ML-r2SCAN+U+rVV10 gives the (001) surface of NiTc2O8 (C2/m) (from the bulk band edges) an IP of 8.80 eV. ML-HSE predicts that the (100) surface of Mn(OH)I (Pnma) (from the bulk band edges) has an IP of 6.26 eV.